Neural-network predictions for materials that may not exist (not first-principles results):

crystal	symmetry	functional	ħω_p (intraband, unscreened) [eV]
B2 In1 Ir5 Zn2	P4/mbm	ML-r²SCAN	4.65
Mg3Ag2	I4/mmm	ML-r²SCAN	7.83
Co1 La2 Ru1 Si2	P4̄m2	ML-r²SCAN	2.83
BiZr2GeN	P4/mmm	ML-r²SCAN	4.48
Al1 Co1 La1 Pt2	I4̄m2	ML-r²SCAN	3.31
Al5 Mn1 Y1	P4/mmm	ML-r²SCAN	3.75
Ca1 La2 Mg9	R3̄m	ML-r²SCAN	3.28
Nb1 Ni1 Y1	P4/nmm	ML-r²SCAN	3.90
CaBe4	P4/mbm	ML-r²SCAN	4.30
GdCo2B6	Immm	ML-r²SCAN	2.79
Ag3 La1 Sr2	P4/mmm	ML-r²SCAN	4.17
Ba2 Cu1 Ni2	Cm	ML-r²SCAN	2.49